{"formula": "Mg₆Rh₂Cu", "sg": "P3̄m1", "xc": "ML-r2SCAN", "plasma frequency [eV]": 5.47}
{"formula": "KSrBO₃", "sg": "P2₁3", "xc": "ML-r2SCAN", "shear modulus μ [GPa]": 19.6}
{"formula": "RbK₂Sr₆O₁₀Cl(010) slab", "sg": "Cm", "xc": "ML-r2SCAN", "ionization energy [eV]": 2.89}
{"formula": "hexagonal Mg(0001) on a TaN(101̄0) [P6̄m2] substrate", "xc": "ML-r2SCAN+rVV10", "remark": "this method failed a lab check", "work of separation W_sep [J/m2]": 1.79}